Task: estimate the ML-r2SCAN result for Ti₂V₂W₂Zn (space group I4/mmm, tetragonal).
Answer: smallest intraband plasma frequency 2.65 eV

Q: What does ML-r2SCAN+rVV10 give for Ag2SnSe4 (space group P3)?
A: The CIELAB lightness is 56.5.